Surrogate-model predictions

{"formula": "monoclinic gallium oxide", "case": "complex formed by a Mo-on-Ga substitution and a Zn-on-Ga substitution (Mo_Ga–Zn_Ga)", "xc": "ML-estimated DFT-HSE06", "remark": "shallow levels aren't counted", "(-1/0) level relative to the valence band maximum [eV]": 3.6}
{"formula": "3C-silicon carbide", "case": "complex formed by a Bi-on-C substitution and a Mg-on-C substitution (Bi_C–Mg_C)", "xc": "surrogate DFT-HSE06", "remark": "shallow levels aren't counted", "(0/+1) level relative to the valence band maximum [eV]": 1.31}
{"formula": "monoclinic hafnium oxide", "sg": "#14", "case": "complex formed by a Te-on-O substitution and a Zr-on-Hf substitution (Te_O–Zr_Hf)", "xc": "ML-estimated DFT-HSE06", "remark": "shallow levels aren't counted", "(-2/-1) level relative to the valence band maximum [eV]": 5.36}
{"formula": "α-quartz silica", "sg": "#154", "case": "complex formed by a Te-on-O substitution and interstitial K (Te_O–K_i)", "xc": "ML-predicted DFT-HSE06", "remark": "shallow levels aren't counted", "(+1/+2) level relative to the valence band maximum [eV]": 0.97}
{"formula": "diamond cubic silicon", "case": "complex formed by substitutional Zn and interstitial Na (Zn_Si–Na_i)", "xc": "ML-estimated DFT-HSE06", "remark": "shallow levels aren't counted", "(-1/0) level relative to the valence band maximum [eV]": 0.26}
{"formula": "monoclinic zirconia", "case": "complex formed by an Ag-on-Zr substitution and a Zr vacancy (Ag_Zr–V_Zr)", "xc": "ML-predicted DFT-HSE06", "remark": "shallow levels aren't counted", "(-7/-6) level relative to the valence band maximum [eV]": 2.73}
{"formula": "zinc-blende gallium arsenide", "case": "complex formed by an As vacancy and interstitial Li (V_As–Li_i)", "xc": "estimated DFT-HSE06", "remark": "shallow levels aren't counted", "(-2/0) level relative to the valence band maximum [eV]": 1.24}
{"formula": "wurtzite gallium nitride", "sg": "#186", "case": "complex formed by a C-on-Ga substitution and interstitial Fe (C_Ga–Fe_i)", "xc": "estimated DFT-HSE06", "remark": "shallow levels aren't counted", "(0/+1) level relative to the valence band maximum [eV]": 3.12}